Calculated results with some random noise added

At the approximate DFT (r2SCAN) level, S migration by the vacancy mechanism in GaP (F-43m) (zinc-blende, on P's site, paired with a vacancy of P, charge +2) (remark: The guest and the vacancy have formal charges of one sign, so they may repel, and be kept together only by the definition) shows a 3D migration barrier of 2.46 eV.
According to approximate hybrid DFT (HSE06), a Sr atom occupying a La lattice site in A-type lanthanum sesquioxide has a (0/-) acceptor level above the valence band of 0.36 eV.
At the approximate hybrid DFT (HSE06) level, an O monovacancy neighboring a Ga atom occupying a Zr lattice site in monoclinic zirconium(IV) oxide shows an association energy for (Ga_Zr-V_O) (q = +2) from Ga_Zr (q = 0) + V_O (q = +2) (energy released on pairing) of 0.79 eV.
At the approximate hybrid DFT (HSE06) level, a vacancy of O next to a vacancy of O in tetragonal SrTiO3 (I4/mcm) (remark: sensitive to the host's soft mode; the perfect host can distort, which the reference lacks; v_O–v_O(+4) may not be converged) shows an association energy for Fermi level at the host's own trapped hole's level (energy released on pairing) of -0.17 eV.
At the approximate hybrid DFT (HSE06) level, substitutional P neighboring substitutional P in diamond-cubic germanium (Fd-3m) shows a (2+/+) double donor level above the valence band of 0.11 eV.
According to approximate hybrid DFT (HSE06), a F atom occupying a C lattice site neighboring a B atom occupying a C lattice site in 4H-carborundum (P6_3mc) has a (2+/0) transition level below the conduction band of 1.58 eV.
According to approximate hybrid DFT (HSE06), a N atom occupying an O lattice site neighboring a B atom occupying a Si lattice site in zircon-type hafnium(IV) silicate (remark: B_Si–N_O(+1) has rearranged away from the named sites) has an association energy for (B_Si-N_O) (q = +1) from B_Si (q = 0) + N_O (q = +1) (energy released on pairing) of 3.15 eV.
According to approximate hybrid DFT (HSE06), a Zn monovacancy neighboring an In atom occupying a Zn lattice site in zinc-blende ZnSe (F-43m) (remark: the host may rearrange around In_Zn–v_Zn(+1)) has an association energy for (In_Zn-V_Zn) (q = +1) from In_Zn (q = +1) + V_Zn (q = 0) (energy released on pairing) of -0.11 eV.
At the approximate hybrid DFT (HSE06) level, a Mn interstitial neighboring substitutional Au in diamond cubic elemental silicon (Fd-3m) shows an association energy for EF = Ev + Eg/2 (energy released on pairing) of 1.19 eV.
According to approximate hybrid DFT (HSE06), Zr on In's site next to interstitial O in bixbyite In2O3 (Ia-3) has a (+/-) transition level above the valence band of 2.34 eV.
According to approximate DFT (r2SCAN), the Mg–vacancy pair moving on the Au sublattice in fcc gold has a 3D migration barrier of 0.89 eV.
According to approximate DFT (r2SCAN), N migration by the vacancy mechanism in Al2O3 (R-3c) (corundum, on O's site, paired with a vacancy of O, charge +1) has a 3D migration barrier of 2.51 eV.
According to approximate hybrid DFT (HSE06), Nb on Hf's site next to Y on Hf's site in monoclinic HfO2 (P21/c) has a (0/-) acceptor level above the valence band of 3.7 eV.
According to approximate hybrid DFT (HSE06), the Y–vacancy pair moving on the Ge sublattice in rutile germanium(IV) oxide (-5 charge state) (remark: The guest and the vacancy have formal charges of one sign, so they may repel, and be kept together only by the definition) has a migration energy barrier Em parallel to the (1 1 0) plane of 3 eV.
At the approximate hybrid DFT (HSE06) level, a zinc divacancy in cubic zinc monosulfide (remark: v_Zn–v_Zn(0) can rearrange into a lower defect; v_Zn–v_Zn can rearrange into a lower defect) shows an association energy for neutral pair from neutral constituents (energy released on pairing) of 0.82 eV.
At the approximate hybrid DFT (HSE06) level, S migration by the interstitial mechanism in GaAs (F-43m) (zinc-blende, charge 0) shows a 3D migration barrier of 1.45 eV.